Rough figures, taken from calculations and perturbed at random.

Going by approximate PBE0, the triple acceptor level (-2/-3) above Ev for Ti incorporated on the Hf sublattice neighboring La incorporated on the Zr sublattice in ordered Hf0.5Zr0.5O2 (Pc, #7, long-range-ordered alloy) should be 6.25 eV.
For the pairing energy for neutral pair from neutral constituents (positive means attraction) for an interstitial Li atom neighboring B incorporated on the Ga sublattice in ZB GaAs, the approximate DFT-HSE06 value is about 0.02 eV.
If you need the transition level (-1/-3) above Ev for a Ga antisite on the Sb site neighboring Be incorporated on the Ga sublattice in zincblende GaSb (F-43m, #216), approximate DFT-r2SCAN gives 0.2 eV.
If approximate r2SCAN+rVV10 with HSE06 band edges is used for Pt3Sn (111) in contact with HfSiO4 (101), the resulting electron Schottky barrier is about 4.33 eV.
Method: approximate DFT-r2SCAN; property: pairing energy for Si_In^{•} + Va_In′′ -> (Si_In-Va_In)′ (positive means attraction); structure: Si on In's site next to a vacancy of In in zinc-blende InP (F-43m) (remark: Si_In–v_In can rearrange into a lower defect; v_In can rearrange into a lower defect); value: 0.53 eV.
We report the approximate DFT-r2SCAN upper limit of the migration energy within the (1 0 0) plane for Hf-vacancy-assisted migration of Hf-site Sc in HfO2 (P2_1/c, #14, monoclinic, -5 charge state) (remark: The guest and the vacancy have formal charges of one sign, so they may repel, and be kept together only by the definition) as about 2.55 eV.
Note that the approximate dielectric-dependent hybrid+SOC CBM of the second layer relative to the first layer for the PbTiO3/K0.5Na0.5NbO3 interface grown on Ba0.5Sr0.5TiO3(001) (remark: this method failed a lab check: barrier for electrons) is about -0.4 eV.
Density functional theory with approximate dielectric-dependent hybrid+SOC puts the VBM of the first layer relative to the second layer for LaLuO3/KNbO3 on SrZr0.75Hf0.25O3(001) at about -0.06 eV.
Based on approximate DFT-r2SCAN, the Arrhenius activation energy for diffusion for vanadium migration by the vacancy mechanism in Ti (P63/mmc, hcp, on Ti's site, paired with a vacancy of Ti) (remark: The search reached its limit of time before it had tried every likely hop, so a lower path is likelier than usual) is estimated at 2.67 eV.
This section concerns S on O's site next to Sr on Hf's site in monoclinic HfO2 (P21/c), whose metastable triple donor level (+3/+2) above Ev in approximate DFT-r2SCAN is 0.48 eV.
Checked the approximate DFT-HSE06 pairing energy for neutral pair from neutral constituents (positive means attraction) for Mg on Hf's site next to Mg on Hf's site in monoclinic HfO2 (P21/c) (remark: the host may rearrange around Mg_Hf–Mg_Hf(0)) and got about 1.02 eV.
The approximate DFT-r2SCAN result for the ΔE relative to the closest pair (lowest found, q = +2, d = 5.08 Å) of Mo on In's site next to Zn on In's site in bixbyite In2O3 (Ia-3) is 0.56 eV.
